Source of all values: a machine-learned model estimating the named method's output, not calculations or measurements. Some random noise has been added.

For the complex formed by Sr incorporated on the Si sublattice and Fe incorporated on the Si sublattice (SrSi–FeSi) in zinc-blende Si0.5Ge0.5 (F-43m, #216, alloy with ordered site occupancy), the ML-predicted HSE06 Eb (> 0 is attractive) for neutral pair from neutral constituents is about 1.1 eV.
For the potassium(110)/C-terminated ditungsten carbide (110) (ζ-Fe2N type) junction incorporating 1.0e15 atoms/cm² of B (remark: this method has passed no lab check, and failed one on pairs that react), ML-predicted r2SCAN+rVV10 gives the interfacial work of separation (both surfaces relaxed, impurity retained by the one that binds it more strongly) as about 1.4 J/m².
[ML-predicted r2SCAN+rVV10] The impurity-modified work of separation for an interface holding 5.7e14 atoms/cm² of H between copper(001) and VSi-terminated trivanadium silicide (001) (A15 type) (remark: this method has passed no lab check, and failed one on pairs that react) is 3.04 J/m².
Method: ML-predicted HSE06; property: association energy (neutral pair from neutral constituents, energy released on pairing); structure: a substitutional Fe impurity complexed with a substitutional Te impurity (Fe_{Ge}–Te_{Ge}) in Ge; value: 1.73 eV.
The association energy for neutral pair from neutral constituents (positive means attraction) obtained with ML-predicted HSE06 for the Scᵢ-Bi_Ge associate in zinc blende SiGe (chemically ordered alloy) is 0.03 eV.
The ML-predicted r2SCAN value of the solute segregation energy (energy with the dopant at its preferred interface site less that with it in the semiconductor) for the Se_Si substitutional defect at the boundary between silicon(001) and a film of a-SiO2 (remark: an idealized interface; a learned potential made the glass) is -0.74 eV.
Note that the ML-predicted HSE06 binding energy of the complex for neutral pair from neutral constituents (positive = bound) for the Pd_Zn–Nb_i pair in ZnO is 4.3 eV.
Q: What is the ML-predicted HSE06 E_bind (positive means attraction) for neutral defects for the Mo_i–Sb_W pair in 2H-tungsten disulfide (P63/mmc)? A: 2.1 eV.
The short answer is that the ML-predicted r2SCAN segregation energy per dopant atom for a single W interstitial at the interface of SiGe(001) with an overlayer of titanium digermanide (remark: an idealized interface) is about -1.9 eV.
System: P replacing La next to an interstitial F atom in rhombohedral perovskite AlLaO3; functional: ML-predicted HSE06; binding energy (positive if they attract) (between neutral defects): about 5.06 eV.
For interstitial Zr at the junction of tungsten mononitride and silicon(110) (remark: an idealized interface), we find the ML-predicted r2SCAN segregation energy per dopant atom to be -3.21 eV.
